## ZnGdNi2In4 (Amm2)
ML-r2SCAN results
largest principal plasma frequency: 4.46 eV

## PtTiZr (Pnma)
ML-r2SCAN results
R at λ = 633 nm: 53.5 %

## AlNaSe$_4$Si (I$\bar{4}$)
ML-DD-r2SCANH with spin-orbit coupling results
difference between the lowest direct and fundamental band gaps (E$_{dir}$ − E$_g$) in DD-r2SCANH: 0.119 eV

## BNORa (R$\bar{3}$c)
ML-r2SCAN results
estimated a$_V$ (lowest direct gap): -4.18 eV

## AuNiTiZn (F$\bar{4}$3m)
ML-r2SCAN results
mean atomic volume: 14.2 Å³ per atom

## cubic NaI(110) with a cubic Cu(100) overlayer
ML-r2SCAN+rVV10 with HSE06 band edges results
remark: this method failed a lab check
E$_F$ − E$_v$ at the interface: 2.78 eV

## Br$_6$Ca$_2$KLi (P1)
ML-HSE06 results
estimated direct gap E$_g$,dir with spin-orbit coupling included: 5.75 eV

## AsC$_4$N$_8$Te$_7$ (I4mm)
ML-r2SCAN+rVV10 results
R at λ = 633 nm: 25.0 %

## CaS$_4$Sr$_3$ (P4/mmm)
ML-r2SCAN+rVV10 results
estimated slope of E$_g$ versus the natural logarithm of volume: 2.12 eV

## LaMnZnP4 (I4/mmm)
ML-r2SCAN results
average imaginary part of the interband relative permittivity (800–2500 nm): 17.9

## Mg$_{16}$O$_{32}$Si$_7$Th (P$\bar{4}$3m)
ML-r2SCAN results
highest longitudinal piezoelectric coefficient g: 18 mV m/N

## O$_{12}$PbTl$_4$U$_3$ (Im$\bar{3}$m)
ML-r2SCAN+U results
density: 9.7 g cm⁻³